Estimated by a model fitted to DFT

We ran ML-predicted r2SCAN+rVV10 on P6$_{3}$/mmc Ti$_{2}$GaN(10$\bar{1}$0) on top of Pm$\bar{3}$m MgAu(110) and found that its work of separation W$_{sep}$ is 1.3 J m-2. We ran ML-predicted r2SCAN+rVV10 on P4/nmm BaHBr(001) on top of P$\bar{6}$m2 GaSe(0001) and found that its work of separation W$_{sep}$ is 0.2 J m-2. We ran ML-predicted r2SCAN+rVV10 on Fm-3m CoSi2(111) on P63/mmc Ru(10-11) and found that its work of separation W$_{sep}$ is 4.6 J m-2. We ran ML-predicted r2SCAN+rVV10 on Fm$\bar{3}$m TiC(100) on top of I4/mmm WSi$_{2}$(101) and found that its work of separation W$_{sep}$ is 2.8 J m-2. When P63/mmc Mo2GaC(10-10) on P-3m1 Ag2F(01-11) is calculated with ML-predicted r2SCAN+rVV10, the work of separation W$_{sep}$ is 1.3 J m-2. We ran ML-predicted r2SCAN+rVV10 on P4/mmm PdHg(110) on top of Pnma TiSi(001) and found that its work of separation W$_{sep}$ is 2.3 J m-2. We ran ML-predicted r2SCAN+rVV10 on P4/mmm MnPt(110) on top of I4/mmm HfH$_{2}$(101) and found that its work of separation W$_{sep}$ is 3 J m-2. We ran ML-predicted r2SCAN+rVV10 on Fm$\bar{3}$m LaBi(100) on top of Fm$\bar{3}$m HfN(100) and found that its work of separation W$_{sep}$ is 1.4 J m-2. When Pbam Ru$_{5}$Si$_{3}$(110) on top of Im$\bar{3}$m Nb(110) is calculated with ML-predicted r2SCAN+rVV10, the work of separation W$_{sep}$ is 4.9 J m-2. When Pm$\bar{3}$m Ba$_{3}$SnO(110) on top of R$\bar{3}$m Bi$_{2}$GeTe$_{4}$(0001) is calculated with ML-predicted r2SCAN+rVV10 (remark: this method failed a lab check: work of separation), the work of separation W$_{sep}$ is 0.8 J m-2. When Fm$\bar{3}$m PaN(100) on top of Pbcn Mo$_{2}$C(111) is calculated with ML-predicted r2SCAN+rVV10, the work of separation W$_{sep}$ is 3.6 J m-2. We ran ML-predicted r2SCAN+rVV10 on Fm$\bar{3}$m Pt(100) on top of P4/mmm CuAu(110) and found that its work of separation W$_{sep}$ is 3.7 J m-2. We ran ML-predicted r2SCAN+rVV10 on Fm-3m LaS(100) on Fm-3m HfC(100) and found that its work of separation W$_{sep}$ is 1.2 J m-2. We ran ML-predicted r2SCAN+rVV10 on P6$_{3}$/mmc Sr(0001) on top of P2$_{1}$/c MoO$_{2}$(100) and found that its work of separation W$_{sep}$ is 2.2 J m-2. We ran ML-predicted r2SCAN+rVV10 on W(110) deposited on CrB-type NbB(111) (remark: this method has passed no lab check, and failed one on pairs that react) and found that its work of separation W$_{sep}$ is 5.3 J m-2. When P63mc MoN(11-20) on Pm-3m YPd3(111) is calculated with ML-predicted r2SCAN+rVV10, the work of separation W$_{sep}$ is 3.4 J m-2. We ran ML-predicted r2SCAN+rVV10 on Pt(001) on ZrO2(110) (polar orthorhombic hafnia structure) (remark: this method failed a lab check: a work of adhesion's change between two substrates) and found that its work of separation W$_{sep}$ is 1.7 J m-2. When Im$\bar{3}$m Na(110) on top of P$\bar{4}$m2 CdZnTe$_{2}$(112) [zincblende (110)] is calculated with ML-predicted r2SCAN+rVV10 (remark: this method failed a lab check: work of separation), the work of separation W$_{sep}$ is 0.7 J m-2. We ran ML-predicted r2SCAN+rVV10 on P6$_{2}$22 TaGe$_{2}$(10$\bar{1}$0) on top of Pm$\bar{3}$n V$_{3}$Sn(110) and found that its work of separation W$_{sep}$ is 5.2 J m-2. When Fm-3m Al(111) on I4/mmm ZrAl3(001) is calculated with ML-predicted r2SCAN+rVV10, the work of separation W$_{sep}$ is 2.2 J m-2. We ran ML-predicted r2SCAN+rVV10 on Pm$\bar{3}$m LaMg(110) on top of I$\bar{4}$2d MgSiAs$_{2}$(100) (remark: this method failed a lab check: work of separation) and found that its work of separation W$_{sep}$ is 2.2 J m-2. When Fd$\bar{3}$m PrPt$_{2}$(100) on top of Pm$\bar{3}$m FeCo(110) is calculated with ML-predicted r2SCAN+rVV10, the work of separation W$_{sep}$ is 3.5 J m-2. We ran ML-predicted r2SCAN+rVV10 on P4/mbm V$_{3}$B$_{2}$(201) on top of I4/mcm KN$_{3}$(112) (remark: this method failed a lab check: work of separation) and found that its work of separation W$_{sep}$ is 1 J m-2. When Pm-3m Cu3Au(110) on Pnnm Pd2B(010) is calculated with ML-predicted r2SCAN+rVV10, the work of separation W$_{sep}$ is 2.9 J m-2. We ran ML-predicted r2SCAN+rVV10 on Au(001) on TiSi2(001) (C49 structure) (remark: this method has passed no lab check, and failed one on pairs that react) and found that its work of separation W$_{sep}$ is 2.7 J m-2. We ran ML-predicted r2SCAN+rVV10 on I$\bar{4}$2d CuBSe$_{2}$(110) on top of R$\bar{3}$m CuGaO$_{2}$(01$\bar{1}$2) and found that its work of separation W$_{sep}$ is 0.5 J m-2. When Pnma NiGe(011) on top of Pnma Ca$_{2}$SiO$_{4}$(110) is calculated with ML-predicted r2SCAN+rVV10 (remark: this method failed a lab check: work of separation), the work of separation W$_{sep}$ is 0.8 J m-2. We ran ML-predicted r2SCAN+rVV10 on Pm-3n Nb3Te(110) on P63/mmc Ti2GaC(0001) and found that its work of separation W$_{sep}$ is 3.9 J m-2. When Pa-3 PdSb2(110) on Pm-3n V3Si(110) is calculated with ML-predicted r2SCAN+rVV10, the work of separation W$_{sep}$ is 3.9 J m-2. We ran ML-predicted r2SCAN+rVV10 on Fddd RuGa$_{2}$(111) on top of P$\bar{3}$m1 ThCu$_{2}$P$_{2}$(10$\bar{1}$1) and found that its work of separation W$_{sep}$ is 1.6 J m-2. When Fm$\bar{3}$m Ag(110) on top of I4/mmm Ba$_{3}$In$_{2}$O$_{6}$(001) is calculated with ML-predicted r2SCAN+rVV10 (remark: this method failed a lab check: work of separation), the work of separation W$_{sep}$ is 1.1 J m-2. When Fm$\bar{3}$m LuS(100) on top of Pnma Ru$_{4}$Si$_{3}$(001) is calculated with ML-predicted r2SCAN+rVV10, the work of separation W$_{sep}$ is 2.4 J m-2.